crystal; space group; theory; result
orthorhombic TlCu3Ti2S5; Cmcm; ML-r²SCAN+rVV10, with PBEsol+U's ε∞; static k value 40.9
monoclinic PdInTiTe3(100); P21/m; ML-r²SCAN+rVV10; γ_surf 0.28 J/m^2